Estimated by a model fitted to DFT

Compound	Method	Work of separation [J/m²]
rhombohedral BiFeO3 (11-20)/rock-salt NaI (110) junction	ML-estimated r2SCAN+rVV10	0.6
tetragonal Ti5Si4 (101)/tetragonal Ta4N5 (001) junction	ML-estimated r2SCAN+rVV10	2.69